Estimates from a network trained on simulations for known or invented materials.

Q: What does ML-r2SCAN+rVV10 give for anti-Ruddlesden–Popper Bi2Ca4O?
A: The vibrational free energy at 50 K is 29.0 meV per atom.

Q: What does ML-r2SCAN+rVV10 shifted to the HSE06 gap give for AgAsLi2 (No. 62)?
A: The direct-transition absorption onset at α = 10 × 10⁴ cm⁻¹ is 1.67 eV.

Task: estimate the ML-r2SCAN+rVV10 result for BiInNa2Se4 (No. 10).
Answer: cohesive energy with SOC 3.04 eV/atom

Q: What does ML-r2SCAN meta-GGA give for Bi2O4Pt (No. 130)?
A: The vibrational free energy at 200 K is 33.2 meV per atom.